Crystal; Space group; Functional; Static relative permittivity
Na₇Al₃O₈; Pmn2₁, no. 31; ML-DFT-PBEsol; 7.3
CaGd2BeO5; Pna21; ML-DFT-r2SCAN; 21.4
K2SrMo2O8; R-3m; ML-r2SCAN and r2SCAN+rVV10; 10.2
TlBaNaSi₃O₉; P1̄, no. 2; ML-DFT-r2SCAN; 9.0